Estimates, from a fitted model

# ML-estimated volume per atom [Å^3]; ML-estimated thermal conductivity k [W/(m K)]; ML-estimated shear modulus [GPa]; ML-estimated heat of formation [eV/atom]; ML-estimated Debye temperature [K]
SrGeSO6 (P312) 12.24 4.37 52 -2.2 487
NaCuP₃O₉ (No. 54) 12.45 3.07 27.4 -2.2 418
CoHg 15.84 19.9 34.5 0.19 199
Tl₂SiTe₄H₆N₂F₆ 16.71 0.69 9.1 -1.1 165
NaSi₂ (No. 227) 21.2 8.3 21.9 -0.04 418
PrNbH₅CO₇ 10.81 1.27 22.0 -1.9 349
W4C4N2Cl3O4 16.77 5.4 23.1 -0.8 230
Sr₃PrRu₂O₉ 13.70 1.72 48.6 -2.5 387